Surrogate-model predictions

surrogate HSE06 run on 4H-SiC (P63mc), interstitial Cl atom in the first coordination shell of one Si atom in place of a host C atom finished: binding energy of the pair in charge state +2 = 0.7 eV
surrogate HSE06 run on tetragonal SrTiO3 (I4/mcm), complex of substitutional Cd on the Sr sublattice and the Sr vacancy finished: binding energy in the neutral charge state = 0.13 eV